Surrogate-model predictions for possibly hypothetical materials.

* Sr5GeSb2 (Pnma): ML-r2SCAN+rVV10 hole effective mass 1.0 m_0
* orthorhombic MgZnHfO4 (Imma, No. 74): ML-r2SCAN meta-GGA hole effective mass 2.0 m_0